Machine-learning estimates, not calculations

Task: estimate the surrogate r²SCAN+rVV10 result for a tetragonal PdHg(111)/antifluorite diiridium phosphide (100) junction.
Answer: work of separation 3.1 J/m^2

Q: What does surrogate r²SCAN+rVV10 give for a hexagonal PtSn(10-10)/cubic hafnium carbide (100) junction?
A: The work of separation is 1.33 J/m^2.